Estimates for ideal, clean interfaces

perovskite Ti₃AlN (111)/cubic Si (111) interface | ML-estimated r²SCAN+rVV10 (remark: this method failed a lab check: work of separation) | work of separation 3.33 J/m²
CsCl-type HoHg (110)/orthorhombic ZrGe₂ (021) interface | ML-estimated r²SCAN+rVV10 | work of separation 2.09 J/m²
tetragonal Sn (110)/rhombohedral AgInO₂ (011̄2) interface | ML-estimated r²SCAN+rVV10 (remark: this method failed a lab check: work of separation) | work of separation 0.97 J/m²
I4/mcm Ta2Ni(211) on Fm-3m Cu(100) | ML-estimated r²SCAN+rVV10 | work of separation 4.22 J/m²
NaCl-type NaH (100)/TiSi2-type RuAl₂ (001) interface | ML-estimated r²SCAN+rVV10 | work of separation 1.03 J/m²
hexagonal Ti₂GaC (0001)/rhombohedral Sb₂Te₃ (0001) interface | ML-estimated r²SCAN+rVV10 (remark: this method failed a lab check: work of separation) | work of separation 2.36 J/m²
interface between Sr (111) and VN (110) | ML-estimated r²SCAN+rVV10 (remark: this method has passed no lab check, and failed one on pairs that react) | work of separation 2.29 J/m²
cubic ZrMo₂ (111)/orthorhombic BaSiO₃ (001) interface | ML-estimated r²SCAN+rVV10 (remark: this method failed a lab check: work of separation) | work of separation 1.63 J/m²